Surrogate-model predictions

According to ML-HSE06, Mo on B's site next to Mo on B's site in h-BN (space group P63/mmc) has a pair binding energy at total charge -1 of 1.81 eV.

According to ML-HSE06, the V_Al-Li_i complex in α-Al2O3 has an energy released by the reaction v_Al(-1) + Li_i(+1) → v_Al–Li_i(0) of 2.27 eV.

According to surrogate HSE06, the 1NN complex of S at a site normally held by C with P substituting for Si in 3C-SiC has a pair binding energy (P_Si(+1) + S_C(+2) + 2 e⁻ → P_Si–S_C(+1)) of -0.18 eV.

At the ML-predicted HSE06 level, one Hf atom in place of a host Si atom directly beside the As-on-Si substitution in alpha-quartz SiO2 shows an association energy for As_Si(-1) + Hf_Si(0) → As_Si–Hf_Si(-1) of 0.81 eV.

At the ML-estimated HSE06 level, substitutional Sc on the Hf site and a single K interstitial on neighbouring sites in monoclinic HfO2 shows a binding energy (positive if they attract) (Sc_Hf(-1) + K_i(+1) → Sc_Hf–K_i(0)) of 0.55 eV.

According to estimated HSE06, an extra, interstitial H atom beside La on the Ga site in β-Ga2O3 (space group C2/m) has a Fermi-level-dependent binding energy at mid-gap of 0.18 eV.

According to surrogate HSE06, the Hf_In substitutional defect in the first coordination shell of Se at a site normally held by P in ZB InP has a binding energy for all-neutral constituents of -0.42 eV.

At the surrogate HSE06 level, a Zn atom occupying an Al site beside a Zn_Al substitution in w-AlN shows a pair binding energy for a Fermi level at the valence band's top of 0.06 eV.

According to ML-predicted HSE06, Na on the Si site paired with interstitial O in β-Si3N4 has a binding energy with the Fermi level at the conduction band's bottom of -1.67 eV.

According to ML-estimated HSE06, the Mg_Mo-Mo_S complex in 2H-MoS2 has a neutral-state association energy of 1.98 eV.

According to surrogate HSE06, a nearest-neighbor pair of substitutional silicon on the tungsten sublattice and an arsenic atom occupying a tungsten site in bulk 2H-WS2 has a binding energy (positive if they attract) (between neutral defects) of 0.11 eV.

According to ML-predicted HSE06, Fe on Zn's site next to Lu on Zn's site in wurtzite ZnO has a charge-neutral pair binding energy of 0.15 eV.

At the estimated HSE06 level, Ag at a site normally held by Be with B at a site normally held by Be as its nearest neighbour in bromellite (BeO) shows a binding energy associated with Ag_Be(+1) + B_Be(+1) → Ag_Be–B_Be(+2) of -0.15 eV.

At the ML-estimated HSE06 level, Sc on Zn's site next to Ta on Zn's site in zinc-blende ZnSe shows a binding energy (positive if they attract) (Fermi level at the valence band's top) of -0.21 eV.

At the estimated HSE06 level, the Mo-on-In substitution paired with the W-on-In substitution at nearest-neighbour distance in bixbyite In2O3 (space group Ia-3) shows an equilibrium binding energy at mid-gap of -2.19 eV.

At the ML-estimated HSE06 level, the B_C-La_C complex in C (space group Fd-3m) shows a complex binding energy for total charge 0 of 2.22 eV.